ML-r2SCAN+rVV10 predicts that glassy 73HfO2–12.4Nb2O5–14.6SiO2 (mol%) (remark: a learned potential made the glass) has a Young's modulus of 117 GPa.

ML-r2SCAN+rVV10 gives glassy Si0.84Y0.16O0.695N0.816 (remark: a learned potential made the glass) a Young's modulus of 153 GPa.

ML-r2SCAN+rVV10 predicts that glassy 36La2O3–56.1TiO2–7.9Lu2O3 (mol%) (remark: a learned potential made the glass) has a Young's modulus of 94 GPa.

ML-DFT-r2SCAN predicts that a-Ni43Co52Si5 (remark: a learned potential made the glass; the modulus is about 15% above a fully relaxed glass's) has a Young's modulus of 145 GPa.

ML-r2SCAN+rVV10 gives amorphous La62Si28Hf10 oxynitride with 50% N (remark: a learned potential made the glass) a Young's modulus of 91 GPa.

ML-DFT-r2SCAN predicts that a-Ti56Co38Ta6 (remark: a learned potential made the glass; the modulus is about 15% above a fully relaxed glass's) has a Young's modulus of 112 GPa.

ML-r2SCAN+rVV10 gives amorphous Sb11Si13Te76 (remark: a learned potential made the glass) a Young's modulus of 18.3 GPa.

ML-r2SCAN+rVV10 gives glassy B0.78Mg0.22O0.242N0.766 (remark: a learned potential made the glass) a Young's modulus of 131 GPa.

ML-DFT-r2SCAN predicts that glassy Fe33B42Co12Ta13 (remark: a learned potential made the glass; the modulus is about 15% above a fully relaxed glass's) has a Young's modulus of 231 GPa.

ML-r2SCAN+rVV10 predicts that glassy 62.1SnO2–24.1Ga2O3–13.8In2O3 (mol%) (remark: a learned potential made the glass) has a Young's modulus of 125 GPa.

ML-r2SCAN+rVV10 predicts that glassy Si22Ge13Te44S21 (remark: a learned potential made the glass) has a Young's modulus of 17.0 GPa.

ML-r2SCAN+rVV10 predicts that glassy Ga51As6Te43 (remark: a learned potential made the glass) has a Young's modulus of 42.3 GPa.

ML-r2SCAN+rVV10 predicts that glassy Si17Ge13Te38S32 (remark: a learned potential made the glass) has a Young's modulus of 16.5 GPa.

ML-r2SCAN+rVV10 predicts that glassy 67.5HfO2–32.5Ga2O3 (mol%) (remark: a learned potential made the glass) has a Young's modulus of 130 GPa.

ML-r2SCAN+rVV10 gives glassy 60In2O3–27.2WO3–12.8SnO2 (mol%) (remark: a learned potential made the glass) a Young's modulus of 96 GPa.

ML-r2SCAN+rVV10 predicts that amorphous Si38Hf30Sc23Sr9 oxynitride with 70% N (remark: a learned potential made the glass) has a Young's modulus of 146 GPa.

ML-r2SCAN+rVV10 predicts that glassy C47H22B31 (density 2.007 g/cm³) (remark: a learned potential made the glass) has a Young's modulus of 189 GPa.

ML-r2SCAN+rVV10 gives glassy H29C38B22N11 (density 1.889 g/cm³) (remark: a learned potential made the glass) a Young's modulus of 139 GPa.

ML-r2SCAN+rVV10 predicts that glassy 69Nb2O5–31Ta2O5 (mol%) (remark: a learned potential made the glass) has a Young's modulus of 71 GPa.

ML-r2SCAN+rVV10 gives glassy 42.6Ta2O5–22.2Nb2O5–20.4Al2O3–14.8HfO2 (mol%) (remark: a learned potential made the glass) a Young's modulus of 92 GPa.

ML-r2SCAN+rVV10 predicts that amorphous B71Li21Cu8 oxide (remark: a learned potential made the glass) has a Young's modulus of 47.5 GPa.

ML-r2SCAN+rVV10 gives glassy Pd88O12 (density 2.382 g/cm³) (remark: a learned potential made the glass) a Young's modulus of 90 GPa.

ML-r2SCAN+rVV10 gives glassy 85.7ZnO–9.7Al2O3–4.6In2O3 (mol%) (remark: a learned potential made the glass) a Young's modulus of 96 GPa.

ML-r2SCAN+rVV10 gives glassy H57Si19N11O13 (density 2.432 g/cm³) (remark: a learned potential made the glass) a Young's modulus of 113 GPa.